Predictions of a model fitted to DFT for real and hypothetical materials (not simulated directly).

Ce2HfGeTe7 (No. 129) / ML-r2SCAN / ρ(300 K): 53 micro-ohm cm
HfZr4N4 (No. 87) / ML-r2SCAN / ρ(300 K): 35.3 micro-ohm cm
NaHgAs (No. 62) / ML-PBEsol + spin-orbit coupling / ρ(300 K): 84 micro-ohm cm
Ti5CN4 (No. 166) / ML-r2SCAN / ρ(300 K): 20.1 micro-ohm cm
AlTi4N3 (No. 194) / ML-r2SCAN / ρ(300 K): 48 micro-ohm cm
ErNiSi2 (No. 63) / ML-PBEsol / ρ(300 K): 17.3 micro-ohm cm
Ba3Ru3Rh2O12 (R3m) / ML-PBEsol / ρ(300 K): 156 micro-ohm cm
BaCuZn2 (No. 63) / ML-r2SCAN / ρ(300 K): 32.4 micro-ohm cm
Dy3FeSi3Ni2 (No. 146) / ML-r2SCAN / ρ(300 K): 98 micro-ohm cm
Mg4Ni3Sn8 (P-4m2) / ML-r2SCAN / ρ(300 K): 23.1 micro-ohm cm
Ta2CBi2 (No. 166) / ML-r2SCAN / ρ(300 K): 25.7 micro-ohm cm
Y2NiGe4 (No. 38) / ML-r2SCAN / ρ(300 K): 34.2 micro-ohm cm
Ac2Ga2Te (R-3m) / ML-r2SCAN / ρ(300 K): 49 micro-ohm cm
Y3Zr21Si7SnAs8 (No. 10) / ML-r2SCAN / ρ(300 K): 75 micro-ohm cm
Sc8C3N (No. 166) / ML-r2SCAN / ρ(300 K): 27.4 micro-ohm cm
Nb3VSe8 (No. 160) / ML-r2SCAN / ρ(300 K): 164 micro-ohm cm